Output of a DFT surrogate for known or invented materials (not calculations)

We ran ML-r2SCAN on Sc3NiRh8 (Immm) and found that its plasma frequency is 3.91 eV.

We ran ML-r2SCAN on GaGe2 (P63/mmc) and found that its plasma frequency is 4.80 eV.

When Hf2V2Ru (I4/mmm) is calculated with ML-r2SCAN, the plasma frequency is 2.81 eV.

We ran ML-r2SCAN on La2Pt3ZnGe4 (P-4m2) and found that its plasma frequency is 4.53 eV.

When Sc4Ta9Mo6C21 (P6222) is calculated with ML-r2SCAN, the r2SCAN plasma frequency is 2.23 eV.

When BaY3Sc2TaRh4 (Pmmm) is calculated with ML-r2SCAN, the plasma frequency is 2.70 eV.

We ran ML-r2SCAN+rVV10 on MgGa2Te2 (I41/amd) and found that its plasma frequency is 1.17 eV.

We ran ML-r2SCAN on Sc3Zr2In3 (P63/mcm) and found that its plasma frequency is 1.92 eV.

We ran ML-r2SCAN on NbPd6Ag (P4/mmm) and found that its plasma frequency is 3.95 eV.

When Ti6MoCo5 (Immm) is calculated with ML-r2SCAN, the plasma frequency is 3.43 eV.

We ran ML-r2SCAN, from the Fermi surface on Cr2As3 (C2/m) and found that its mean intraband plasma frequency is 2.14 eV.

We ran ML-r2SCAN on InAlGa4 (Cmcm) and found that its plasma frequency is 7.22 eV.

When Mg2AlZn2AgPt2 (I4/mmm) is calculated with ML-r2SCAN, the plasma frequency is 7.01 eV.

We ran ML-r2SCAN on MgNbNi14 (Cmce) and found that its plasma frequency is 2.96 eV.

When Sc6GeS3 (P6/mmm) is calculated with ML-r2SCAN, the plasma frequency is 2.19 eV.

We ran ML-r2SCAN on Mg6NiIn5 (Cmmm) and found that its plasma frequency is 7.16 eV.

When Sr6Mg3Al9In12Si2Mo (Cm) is calculated with ML-r2SCAN, the plasma frequency is 2.81 eV.

When Li3Ag2Br7 (I4/mmm) is calculated with ML-r2SCAN+rVV10, the plasma frequency is 2.85 eV.

We ran ML-r2SCAN on BaIrSi2 (Cmcm) and found that its plasma frequency is 4.09 eV.

We ran ML-r2SCAN on Zr4IrAu (P4/mmm) and found that its plasma frequency is 3.74 eV.

When Y2FeSi2 (C2/m) is calculated with ML-r2SCAN, the plasma frequency is 1.27 eV.

We ran ML-r2SCAN on Ti2RhIr (Cmcm) and found that its plasma frequency is 3.20 eV.

We ran ML-r2SCAN on Y7Ga3N2 (Cmmm) and found that its plasma frequency is 2.17 eV.

When Y2Ni12P7 (P-6) is calculated with ML-r2SCAN+rVV10, the plasma frequency is 1.93 eV.